Approximate values: calculated results with some random noise added.

With exchange and correlation described by approximate r2SCAN meta-GGA, the E(d = 4.5 Å) − E(nearest pair) for q = -2 (lowest found) for In on Ga's site next to Li on Ga's site in wurtzite GaN (P63mc) is 0.0 eV.
With exchange and correlation described by approximate r2SCAN+rVV10 with HSE06 band edges, the valence-band edge of the bottom layer above that of the top layer for a tin diselenide/zirconium nitride bromide van der Waals heterostructure (remark: this method failed a lab check: barrier for holes) is about -0.49 eV.
The dopant energy at the interface relative to that in bulk Si$_{0.5}$Ge$_{0.5}$ that approximate HSE06 hybrid DFT assigns to C in place of Ge or Si at the interface of Si0.5Ge0.5 on Si(110) (1.19×10¹⁴ per cm²) (remark: the alloy is an ordered stand-in) is -0.15 eV.
Checked the approximate r2SCAN (VASP, relaxed, spin orbit: False) E$_{seg}$ relative to the bulk for In_Si at the a-Ti$_{0.50}$Si$_{0.50}$/Si contact (plane 5, site 1, 4 Si neighbours, sample 3) and got -0.4 eV.
In approximate r2SCAN meta-GGA, the energy barrier for three-dimensional migration associated with interstitial Ca diffusion in tetragonal strontium titanium oxide SrTiO$_{3}$ (I4/mcm, no. 140, tetragonal, charge state +2) is about 0.90 eV.
The value we adopt for the approximate HSE06 hybrid DFT [1 1 0] migration barrier of migration of the $\mathrm{Zr_{Ge}}$–$\mathrm{V_{Ge}}$ pair in tetragonal GeO$_{2}$ (P4$_{2}$/mnm, no. 136, rutile, charge state -4) is 3.9 eV.
